Q: What does ML-r2SCAN+rVV10 with HSE06 band edges give for single-layer arsenene on a MoSi2(110) electrode (remark: this method failed a lab check)?
A: The ΦBn is 0.70 eV.

Task: estimate the ML-r2SCAN+rVV10 result for AlSi2C2N (Pna21) (remark: without LO-TO splitting).
Answer: highest-frequency Γ mode without LO–TO splitting 949 cm⁻¹

Task: estimate the ML-r²SCAN result for CsH11C5I2N4 (#8).
Answer: shear elastic modulus 4.34 GPa

Task: estimate the ML-r²SCAN result for LuTi2Si2 (I4/mmm).
Answer: incompressibility 119 GPa

Task: estimate the ML-r²SCAN result for Rb2CdP2O6Cl2 (#8).
Answer: shear elastic modulus 13.0 GPa

Q: What does ML-HSE06 give for the zirconium titanium nitride Zr5TiN2 (#140)?
A: The predicted band-gap energy is 0.00 eV.

Q: What does ML-r2SCAN with HSE06 band edges give for V on Cu's site in Cu2Al2Se3S (C2) (in the growth that favours it most) (remark: further charges may be stable)?
A: The formation energy with the Fermi level at midgap is 1.67 eV.

Q: What does ML-r2SCAN+rVV10 give for a-ZrO2-Al2O3 (molar ratio 83:17) (remark: a learned potential made the glass)?
A: The modulus of elasticity is 144 GPa.

Task: estimate the ML-r²SCAN result for CuBe2 intermetallic (#139).
Answer: predicted band-gap energy 0.00 eV

Task: estimate the ML-r²SCAN result for Sc2Pt2Sn intermetallic (#127).
Answer: incompressibility 129 GPa

Task: estimate the ML-r²SCAN result for Ba3Sr3Zn6Rh2Au4 (#160).
Answer: Drude plasma energy ħΩ_p 3.03 eV

Q: What does ML-r2SCAN+rVV10 with HSE06 band edges give for a Sn dopant on a Sb site (SnSb) in potassium cadmium antimonide KCdSb (#129) (optimal growth conditions for forming the defect) (remark: further charges may be stable)?
A: The formation energy with the Fermi level at midgap is 0.51 eV.

Q: What does ML-HSE06 give for Cd5SeS4(100) (#119) (from the bulk band edges)?
A: The ionization energy is 6.51 eV.

Q: What does ML-r²SCAN give for the radium tantalum lead oxide Ra2Ta4PbO12 (#8)?
A: The predicted band-gap energy is 0.00 eV.

Task: estimate the ML-r2SCAN on a learned potential's paths result for Ag interstitial migration in pirquitasite (AZTS) (#82) (ion charge: 1, path: the easiest).
Answer: migration energy 0.11 eV

Q: What does ML-r²SCAN give for Zr43Ni27P18Co12 metallic glass (remark: a learned potential made the glass)?
A: The formation energy relative to the pure elements is -0.64 eV atom⁻¹.